Approximate values: calculated results with some random noise added.

Density functional theory with approximate r2SCAN puts the energy to transfer the dopant from the In<sub>0.25</sub>Ga<sub>0.75</sub>As interior to the interface for Mg in place of Ga or In at the interface of In0.25Ga0.75As on GaAs(001) (0.78×10¹⁴ per cm²) at about 0.1 eV.
Next is C in place of As or P at the interface of In0.5Ga0.5P on GaAs(001) (0.78×10¹⁴ per cm²), where approximate r2SCAN puts the energy to transfer the dopant from the In<sub>0.5</sub>Ga<sub>0.5</sub>P interior to the interface at about -0.15 eV.
In the case of In_Si at the GaP/Si(001) heterointerface (0.84×10¹⁴ per cm²), the segregation energy from bulk Si from approximate r2SCAN is -0.88 eV.
For bismuth occupying the antimony site at the boundary between the InAs layer and the underlying GaSb(001) (1.33×10¹⁴ per cm²), we find the approximate HSE06 energy to transfer the dopant from the GaSb interior to the interface to be 0.04 eV.
Within the approximate r2SCAN approximation, the energy to transfer the dopant from the In<sub>0.5</sub>Al<sub>0.5</sub>P interior to the interface for Ge_Al, Ge_Ga or Ge_In at the In<sub>0.5</sub>Al<sub>0.5</sub>P/In<sub>0.5</sub>Ga<sub>0.5</sub>P(001) interface (0.78×10¹⁴ per cm²) takes the value -0.02 eV.
System: interstitial sodium at the interface of germanium grown on (001)-oriented silicon (1.69×10¹⁴ per cm²); functional: approximate HSE06; segregation energy from bulk Si: -0.31 eV.
The approximate r2SCAN data give the energy to transfer the dopant from the GaAs interior to the interface for the Te-for-As or Te-for-P substitution at the heterointerface of In<sub>0.5</sub>Ga<sub>0.5</sub>P on (001)-oriented GaAs (0.78×10¹⁴ per cm²) as about 0.02 eV.
According to approximate HSE06, the energy to transfer the dopant from the Si<sub>0.5</sub>Ge<sub>0.5</sub> interior to the interface for the Si<sub>0.5</sub>Ge<sub>0.5</sub>/Si(111) heterostructure with an interfacial Ge or Si atom replaced by Sb (1.95×10¹⁴ per cm²) (remark: the alloy is an ordered stand-in) equals about -0.01 eV.
Note on the Si<sub>0.5</sub>Ge<sub>0.5</sub>/Si(001) heterostructure with an interfacial Ge or Si atom replaced by In (1.69×10¹⁴ per cm²) (remark: the alloy is an ordered stand-in): segregation energy from bulk Si with approximate r2SCAN is -0.26 eV.
Property: energy to transfer the dopant from the Si<sub>0.75</sub>Ge<sub>0.25</sub> interior to the interface; system: Mg in place of Ge or Si at the interface of Si on Si0.75Ge0.25(001) (1.66×10¹⁴ per cm²) (remark: the alloy is an ordered stand-in); approximate HSE06 value: about -0.06 eV.
Turning to Cl as an interstitial at the interface of Ge on Si0.25Ge0.75(001) (1.59×10¹⁴ per cm²) (remark: another sort of site lies lower; the alloy is an ordered stand-in), the approximate HSE06 segregation energy from bulk Ge amounts to about -0.15 eV.
The value we adopt for the approximate r2SCAN energy to transfer the dopant from the In<sub>0.5</sub>Ga<sub>0.5</sub>P interior to the interface of H as an interstitial at the interface of In0.5Ga0.5P on GaAs(001) (1.56×10¹⁴ per cm²) is about 0.08 eV.
For the segregation energy from bulk Si for B in place of Ge or Si at the interface of Si0.5Ge0.5 on Si(111) (1.95×10¹⁴ per cm²) (remark: the alloy is an ordered stand-in), the approximate r2SCAN value is about -0.3 eV.
The approximate HSE06 prediction for the segregation energy from bulk Si of interstitial bromine at the interface of germanium grown on (111)-oriented silicon (1.95×10¹⁴ per cm²) (remark: another sort of site lies lower) is about -0.4 eV.
